Estimates for ideal, clean interfaces

{"compound": "F-43m ZnSe (110) on Pm-3m CsCl (100)", "method": "ML-estimated r²SCAN+rVV10", "separation work [J/m²]": 0.51}
{"compound": "Fm-3m InTe (111) on P-3m1 Ni2In3 (0001)", "method": "ML-estimated r²SCAN+rVV10", "separation work [J/m²]": 1.66}
{"compound": "Fd-3m Si(100) on Fm-3m Na2S(110)", "method": "ML-estimated r²SCAN+rVV10", "separation work [J/m²]": 0.87}
{"compound": "Fd-3m LiZn (110) on F-43m InP (100)", "method": "ML-estimated r²SCAN+rVV10", "remark": "this method failed a lab check: work of separation", "separation work [J/m²]": 1.86}
{"compound": "Cc Ga2S3 (010) on Fm-3m SrS (100)", "method": "ML-estimated r²SCAN+rVV10", "separation work [J/m²]": 0.45}
{"compound": "P-6m2 MoP (10-10) on Pnnm NiSb2 (010)", "method": "ML-estimated r²SCAN+rVV10", "separation work [J/m²]": 1.21}
{"compound": "P-3m1 Mg3Sb2 (10-11) on P63mc PbI2 (0001)", "method": "ML-estimated r²SCAN+rVV10", "separation work [J/m²]": 0.25}
{"compound": "P63/mmc Zn (0001) on Pnma PtGe (001)", "method": "ML-estimated r²SCAN+rVV10", "separation work [J/m²]": 1.73}